Approximate values from a learned model (not calculations):

When NdOBr(001) with a Zr(0001) overlayer is calculated with ML-r²SCAN+rVV10, the interfacial dipole is 0.91 eV.
We ran ML-r2SCAN meta-GGA on Mn$_{11}$Pd$_{21}$ (P4/mmm) and found that its crystallographic density D$_{x}$ is 10.0 g/cm³.
When a substitutional Al impurity at the Ti site in tetragonal O$_{4}$TiZn$_{2}$ is calculated with ML-r²SCAN with HSE06 band edges (remark: further charges may be stable), the transition level ε(0/−1) measured down from the CBM is 3.30 eV.
We ran ML-r2SCAN meta-GGA on CsF$_{6}$NpRb (P$\bar{3}$1c) and found that its m*$_{pol}$ (electron) is 14.0 m₀.
When Au$_{4}$Ba$_{6}$IrSb$_{6}$Y$_{3}$ (P4mm) is calculated with ML-r²SCAN+rVV10, the electronic density of states at the Fermi level N(E$_{F}$) is 0.226 per eV per atom.
When Sc on Sn's site in CdSnSbP (Cc) is calculated with ML-r²SCAN+rVV10 with HSE06 band edges (remark: further charges may be stable), the transition level ε(+1/0) measured down from the CBM is 0.57 eV.
When FeIrV$_{2}$ (P4/mmm) is calculated with ML-r2SCAN meta-GGA, the shear wave velocity is 2.92 km/s.
When MgN$_{2}$Si (Pna2$_{1}$) is calculated with ML-r2SCAN meta-GGA, the hole Fröhlich parameter α$_{h}$ is 1.83.
We ran ML-r2SCAN meta-GGA on MgAl (P4/mmm) and found that its bandwidth of hyperbolic dispersion is 0.000 eV.
We ran ML-r²SCAN+U and HSE06 on Cu$_{3}$GeMn$_{2}$NiO$_{9}$ (I4cm) and found that its maximum thickness-shear electromechanical coupling coefficient k² is 0.3 %.
We ran ML-r2SCAN meta-GGA on MnTe$_{2}$Zn (Pmn2$_{1}$) and found that its highest infrared-active longitudinal optical mode frequency is 217 1/cm.
We ran ML-r2SCAN meta-GGA on Ra3Li6TaNbO11 (P2/c) (at 300 K) and found that its lattice heat conductivity is 1.83 W/(m K).